Output of a DFT surrogate for real and hypothetical materials (not calculations):

Formula	Theory	Remark	Formation energy [eV/atom]
amorphous silicon lanthanum scandium oxynitride (La/(Si+La+Sc) = 0.22, Sc/(Si+La+Sc) = 0.15, N/(N+O) = 0.37)	ML-r2SCAN meta-GGA	a learned potential made the glass	-2.49
amorphous Ta$_{0.41}$La$_{0.28}$Ga$_{0.22}$Ti$_{0.09}$O$_{1.955}$	ML-r2SCAN meta-GGA	a learned potential made the glass	-3.05
amorphous silicon lanthanum oxynitride (La/(Si+La) = 0.04, N/(N+O) = 0.15)	ML-r2SCAN meta-GGA	a learned potential made the glass	-2.60
amorphous Si$_{0.54}$Al$_{0.37}$Y$_{0.09}$O$_{1.77}$	ML-r2SCAN meta-GGA	a learned potential made the glass	-3.06
amorphous Si$_{0.17}$Sb$_{0.35}$Te$_{0.48}$	ML-r²SCAN+D3	a learned potential made the glass	0.05
amorphous Sb20Te65S15	ML-r²SCAN+D3	a learned potential made the glass	0.01
amorphous Al54Mg35Si11 oxide	ML-r2SCAN meta-GGA	a learned potential made the glass	-3.02
amorphous Si$_{0.07}$As$_{0.38}$Sb$_{0.15}$Te$_{0.4}$	ML-r²SCAN+D3	a learned potential made the glass	0.07
amorphous Ge$_{0.1}$Si$_{0.07}$S$_{0.83}$	ML-r²SCAN+D3	a learned potential made the glass	-0.18
amorphous Ge$_{0.37}$Si$_{0.07}$Sb$_{0.04}$Te$_{0.08}$Se$_{0.44}$	ML-r²SCAN+D3	a learned potential made the glass	-0.13
amorphous Ti$_{0.53}$Ta$_{0.26}$Si$_{0.21}$O$_{2.13}$	ML-r2SCAN meta-GGA	a learned potential made the glass	-2.87
amorphous Ta66Si34 oxynitride with 17% N	ML-r2SCAN meta-GGA	a learned potential made the glass	-2.55
amorphous As50Al42Y8 oxide	ML-r2SCAN meta-GGA	a learned potential made the glass	-2.57
amorphous Si$_{0.58}$Sc$_{0.27}$Ta$_{0.15}$O$_{1.94}$	ML-r2SCAN meta-GGA	a learned potential made the glass	-3.10
amorphous Ge$_{0.15}$Si$_{0.71}$As$_{0.14}$	ML-r²SCAN+D3	a learned potential made the glass	-0.39
amorphous Sn$_{0.33}$Ga$_{0.06}$Si$_{0.09}$Te$_{0.07}$Se$_{0.45}$	ML-r²SCAN+D3	a learned potential made the glass	-0.30
amorphous Ga$_{0.31}$Ge$_{0.07}$Si$_{0.07}$Sb$_{0.42}$Se$_{0.13}$	ML-r²SCAN+D3	a learned potential made the glass	-0.14
amorphous silicon yttrium aluminum titanium oxynitride (Y/(Si+Y+Al+Ti) = 0.13, Al/(Si+Y+Al+Ti) = 0.09, Ti/(Si+Y+Al+Ti) = 0.07, N/(N+O) = 0.11)	ML-r2SCAN meta-GGA	a learned potential made the glass	-2.82
amorphous magnesium silicon oxynitride (Si/(Mg+Si) = 0.46, N/(N+O) = 0.12)	ML-r2SCAN meta-GGA	a learned potential made the glass	-2.68
amorphous P32S53Te15	ML-r²SCAN+D3	a learned potential made the glass	-0.14
amorphous Mg$_{0.5}$Si$_{0.26}$Al$_{0.24}$O$_{1.38}$	ML-r2SCAN meta-GGA	a learned potential made the glass	-2.96
amorphous Si$_{0.8}$Al$_{0.2}$O$_{1.9}$	ML-r2SCAN meta-GGA	a learned potential made the glass	-2.93
amorphous Ge$_{0.17}$Te$_{0.59}$Se$_{0.24}$	ML-r²SCAN+D3	a learned potential made the glass	0.02
amorphous Ga$_{0.04}$Sb$_{0.21}$Te$_{0.75}$	ML-r²SCAN+D3	a learned potential made the glass	0.01
amorphous Al$_{0.7}$Si$_{0.24}$Ti$_{0.06}$O$_{1.65}$	ML-r2SCAN meta-GGA	a learned potential made the glass	-3.07
amorphous Ga$_{0.76}$Sc$_{0.24}$O$_{1.5}$	ML-r2SCAN meta-GGA	a learned potential made the glass	-2.54
amorphous Si67Ga12Se21	ML-r²SCAN+D3	a learned potential made the glass	-0.30
amorphous Al$_{0.45}$Si$_{0.34}$Y$_{0.21}$O$_{1.67}$	ML-r2SCAN meta-GGA	a learned potential made the glass	-3.20
amorphous gallium aluminum titanium oxynitride (Al/(Ga+Al+Ti) = 0.27, Ti/(Ga+Al+Ti) = 0.22, N/(N+O) = 0.37)	ML-r2SCAN meta-GGA	a learned potential made the glass	-2.01
amorphous silicon yttrium aluminum oxynitride (Y/(Si+Y+Al) = 0.41, Al/(Si+Y+Al) = 0.05, N/(N+O) = 0.3)	ML-r2SCAN meta-GGA	a learned potential made the glass	-2.70
amorphous Si$_{0.34}$As$_{0.13}$Se$_{0.53}$	ML-r²SCAN+D3	a learned potential made the glass	-0.27
amorphous Sr$_{0.57}$Al$_{0.25}$Si$_{0.18}$O$_{1.305}$	ML-r2SCAN meta-GGA	a learned potential made the glass	-3.18